Approximate values from a learned model for known or invented materials:

Calculations on 1L Bi2Se3/ZrSiS with ML-r²SCAN+rVV10 with HSE06 band edges (remark: this method failed a lab check) yield a Schottky barrier Φ_n of -0.51 eV. Calculations on 1L MoS2/AuAl2(111) with ML-r²SCAN+rVV10 with HSE06 band edges (remark: this method failed a lab check) yield a Schottky barrier Φ_n of 0.49 eV.